ML estimates for materials that may not exist

ML-r2SCAN gives ZnRb4SiGeO7 (P-1) an electron effective mass m* of 0.45 m_e.

ML-r2SCAN+U+rVV10 predicts that Sr3O(OH)4 (P-3m1) has an electron effective mass m* of 0.49 m_e.

ML-r2SCAN predicts that TlLiS (P4/nmm) has an electron effective mass m* of 0.31 m_e.

ML-r2SCAN predicts that Ta3OsLu12O28 (C2) has an electron effective mass m* of 15.0 m_e.

ML-r2SCAN+rVV10 gives GaLaSrS4 (P21/m) an electron effective mass m* of 0.62 m_e.

ML-r2SCAN+rVV10 gives Mg2BN2F (P-6m2) an electron effective mass m* of 0.41 m_e.

ML-r2SCAN+rVV10 predicts that C2O2F2Br2 (P21/c) has an electron effective mass m* of 4.1 m_e.

ML-r2SCAN predicts that ordered Mg0.75Cd0.25Sb2 (C222) has an electron effective mass m* of 0.223 m_e.

ML-r2SCAN+rVV10 predicts that C6H8Cl8N4Pt (Pnnm) has an electron effective mass m* of 2.8 m_e.

ML-r2SCAN predicts that TiAg2SrF8 (P2/m) has an electron effective mass m* of 10.0 m_e.

ML-r2SCAN gives Ga5La3SiO14 (I4/mmm) an electron effective mass m* of 0.45 m_e.

ML-r2SCAN+rVV10 gives TlPb8O4Br9 (P-3) an electron effective mass m* of 0.88 m_e.

ML-r2SCAN predicts that Mn6TaZrTe4Se4 (C2/c) has an electron effective mass m* of 1.35 m_e.

ML-r2SCAN+rVV10 predicts that RbOH·3H2O (P21/c) has an electron effective mass m* of 0.50 m_e.

ML-r2SCAN predicts that Zn7H10C7O8 (P-31m) has an electron effective mass m* of 0.96 m_e.

ML-r2SCAN gives U3ZnNa4As8 (R-3m) an electron effective mass m* of 6.3 m_e.